Estimates for ideal, clean interfaces

When rock-salt HgPo (110) on top of C15 HfMo2 (110) is calculated with surrogate r²SCAN+rVV10, the ideal work of separation (W_sep) is 3.03 J/m^2.